Estimated by a model fitted to DFT

film of Ta₆S(100) [C2/c] on Re(0001) [P6₃/mmc] by ML-estimated r²SCAN+rVV10 => work of separation 4.4 J m⁻²